Surrogate-model predictions

3C-carborundum, indium–vacancy pair moving on the silicon sublattice, charge state +3 by ML-estimated DFT-HSE06 → migration barrier 6.58 eV